Estimates, from a fitted model

ML-estimated Debye temperature [K]
AsPd = 240
PrFePt<sub>3</sub> = 228
Co<sub>2</sub>Ag<sub>3</sub>Ge (P6<sub>3</sub>/mmc, No. 194) = 248
F-43m Ge2NiP3 = 416
SrCu<sub>2</sub>As<sub>1.87</sub>Sb<sub>0.13</sub> (I4/mmm, No. 139) = 246
Hf<sub>0.12</sub>Nb<sub>0.88</sub> = 243
Zr2Tl2Se5O20 = 270
Sr<sub>2</sub>AlRuO<sub>6</sub> = 524
YSn<sub>5</sub>Rh = 243
ErGaIr (Pnma, No. 62) = 219
P<sub>0.8</sub>W<sub>0.2</sub>O<sub>2</sub> = 326
Ba<sub>0.89</sub>Ir<sub>4</sub>P<sub>0.6</sub>As<sub>11.4</sub> = 306
CeAl9Ge3 = 373
Zr<sub>2</sub>N<sub>0.9</sub>Bi<sub>0.1</sub>Os = 331
SiBiSb<sub>3</sub> = 182
KCdBi = 144
Ni<sub>2</sub>O<sub>3</sub> = 526
Ho<sub>2</sub>CdGe<sub>2</sub> = 291
Al<sub>2</sub>Li<sub>3</sub>SbGeSe<sub>5</sub> = 249
R-3 Co6TeO12 = 539
Nb<sub>0.9</sub>Hf<sub>0.1</sub> = 243
Gd<sub>6</sub>Te<sub>4</sub>Er<sub>43</sub> = 183
LaFePO<sub>0.82</sub>F<sub>0.18</sub> = 358
VAu<sub>5</sub> = 177
In<sub>2</sub>Mo<sub>5</sub>P (I4/mcm, No. 140) = 322
TiAl<sub>4</sub>Si<sub>2</sub>Ir = 442
K<sub>2</sub>V<sub>2</sub>P<sub>2</sub>O<sub>11</sub> = 403
GaLuCo (P6<sub>3</sub>/mmc, No. 194) = 289
ScMnP = 490
CoBe<sub>2</sub>Sb<sub>2</sub> = 368
CaSc<sub>2</sub>SmO<sub>6</sub> = 552
LuKBi = 155